{"compound": "orthorhombic MoPt4Co", "space_group": "Cmmm", "method": "ML-r2SCAN", "R(650 nm) [%]": 68.8}
{"compound": "rhombohedral KLiHBrF12", "space_group": "R3m", "method": "ML-r2SCAN", "crystal density [g cm⁻³]": 2.68}
{"compound": "monoclinic Zn2VO3(AsO4)", "space_group": "Cm", "method": "ML-r²SCAN+U", "relative change in magnetic moment per unit volumetric strain, (dM/M)/(dV/V)": 0.17}
{"compound": "orthorhombic Y3SiAgSnSb3S7", "space_group": "Imma", "method": "ML-r2SCAN", "longitudinal speed of sound [km/s]": 4.50}
{"compound": "orthorhombic Tb2TiS5", "space_group": "Pnma", "method": "ML-r2SCAN", "energy spacing of the two uppermost valence bands [eV]": 0.185}
{"compound": "Ti8VGeBi2As", "space_group": "P2221", "method": "ML-r2SCAN", "unscreened free-carrier plasma energy ħω_p [eV]": 1.83}
{"compound": "tetragonal Rh2InCBi", "space_group": "P4/mmm", "method": "ML-r²SCAN+rVV10", "single-crystal elastic constant C33 [GPa]": 256}
{"compound": "tetragonal Ba4OF6", "space_group": "P42/nmc", "method": "ML-r2SCAN", "predicted direct band gap [eV]": 4.03}
{"compound": "triclinic Cu4O(SeO3)3", "space_group": "P-1", "method": "ML-r²SCAN and HSE06", "clamped-ion polarisability [Å³ per formula unit]": 26.0}
{"compound": "Au7Mn18O48", "space_group": "P1", "method": "ML-r²SCAN+U", "energetic preference for ferromagnetism over the lowest-lying alternative ordering [meV per magnetic atom]": -5}
{"compound": "monoclinic BiGa2LaO6", "space_group": "C2/c", "method": "ML-r²SCAN shifted to the HSE06 gap", "static index of refraction (electronic only)": 2.02}
{"compound": "cubic strontium chloride", "space_group": "Fm-3m", "system": "(3 3 1) surface, from the bulk band edges", "method": "ML-HSE06", "EA [eV]": 0.74}
{"compound": "tetragonal Na6ZrO5", "space_group": "I4mm", "method": "ML-r²SCAN+U shifted to the HSE06 gap", "refractive index n_c at 589 nm": 1.71}
{"compound": "orthorhombic SrCa2Bi6Ir3", "space_group": "Cmcm", "method": "ML-r²SCAN+rVV10", "interband part of Im ε(ω) at a photon energy of 5 eV": 8.49}
{"compound": "orthorhombic Nb6Al2AgRh3", "space_group": "Cmmm", "method": "ML-r2SCAN", "lowest-energy plasmon [eV]": 17.1}
{"compound": "tetragonal Sc3MgPd4", "space_group": "I4/mmm", "method": "ML-r2SCAN", "L* (CIELAB colour)": 71.5}
{"compound": "monoclinic (BrO)(SO3Cl)", "space_group": "P21/c", "method": "ML-r²SCAN+rVV10", "energy of the next conduction band above the lowest one [eV]": 0.01}
{"compound": "SrCaLuNbO6", "space_group": "P-1", "method": "ML-r2SCAN", "predicted direct band gap [eV]": 3.80}
{"compound": "C12H8Br2F2O2", "space_group": "P21/c", "method": "ML-r²SCAN+rVV10 shifted to the HSE06 gap", "direct-transition absorption coefficient α(589 nm) [per μm]": 0.0}
{"compound": "SiO2 (001) [I-42d] on a Na2PtO2 (011) substrate", "method": "ML-r²SCAN+rVV10", "potential step due to the interface dipole [eV]": 3.82}
{"compound": "Ba3Pt2Zn3", "space_group": "Cmcm", "method": "ML-r2SCAN", "interband part of Im ε(ω) at a photon energy of 2 eV": 12.4}
{"compound": "a-Ca0.71Nb0.16Sr0.13O1.24", "method": "ML-r²SCAN+rVV10", "remark": "a learned potential made the glass", "average cation CN": 5.69}
{"compound": "defect chalcopyrite HgAl2Te4", "system": "tellurium monovacancy (VTe), at the defect's most favorable μ limit", "method": "ML-r²SCAN+rVV10 with HSE06 band edges", "remark": "further charges may be stable", "formation energy (charge +2, Fermi level at VBM) [eV]": 0.81}
{"compound": "Mg2CoAu3S8", "space_group": "P1", "system": "at 300 K", "method": "ML-r2SCAN", "lattice thermal conductivity (k_L) [W/m-K]": 4.9}